These calculated values have been blurred a little, so none is exact

Q: What does approximate HSE06 give for a single Y atom replacing Hf and Sc occupying one Hf site side by side in polar orthorhombic HfO2 (remark: the host may rearrange around Sc_Hf–Y_Hf(+1); a lower state of Sc_Hf–Y_Hf(+1) may be missing; the host may rearrange around Sc_Hf–Y_Hf(0))?
A: The (+1/0) level measured from the valence band maximum is 0.56 eV.

Task: estimate the approximate HSE06 result for N on O's site next to Si on Zr's site in m-ZrO2.
Answer: ε(+2/-1) above the valence band maximum 2.41 eV

Q: What does approximate HSE06 give for substitutional Zr on the Al site immediately neighbouring the O_N substitutional defect in wurtzite AlN in P63mc?
A: The position of the 0/-1 level above the VBM is 4.62 eV.